Estimates, from a fitted model

# ML-estimated total thermal conductivity [W/(cm K)]; ML-estimated hardness [GPa]
Sm(AlSe2)3 is 0.0084, 3.18
NbSnPd is 0.066, 4.16
LaAsS₂O is 0.0155, 2.03
Zr₂ON₂ is 0.087, 16.5
SrMgBi is 0.0189, 2.00
trigonal Li₃NdAs₂ (P-3m1) is 0.0292, 3.86
Co₁₀SnP₃ is 0.0206, 7.6
monoclinic NaGd(WO₄)₂ (C2/c) is 0.0294, 4.50
Nd3GaTe6 (Pnnm) is 0.0081, 2.46
CrSiSe3 is 0.0196, 3.04
Li₃Lu₄Cd₂P₃S₁₇ is 0.0127, 3.32
Fe₃S₃.₇₆O₀.₂₄ is 0.0363, 2.48
Li₂O₂Zn is 0.078, 4.55
Nb₁.₁₂₈Se₁.₅S₀.₅ is 0.0389, 3.70
GdAgTe₂ is 0.0088, 1.29
CuKS is 0.0205, 1.12
Sn0.45Si2.55N3.71O0.22 is 0.129, 17.2
PbSnSe₂ is 0.0095, 0.53
LiY₀.₂Lu₀.₈F₄ is 0.0381, 2.61
Ca₂H₂C₂SO₁₀ is 0.0155, 2.38
Zr(SeO4)2 is 0.0337, 4.46
AlSm₃O₆ is 0.0277, 9.3
NbNiSn is 0.067, 5.5
Sr4TbB3O10 is 0.0150, 5.8